Estimated by a model fitted to DFT

ML-r2SCAN predicts that diffusion of the Pd_Si-Vac_Si complex in fluorite-type NiSi2 has a migration barrier of 1.77 eV.

ML-r2SCAN gives Be diffusing interstitially in tetragonal ZrO2 (2+ charge state) a migration barrier of 1.1 eV.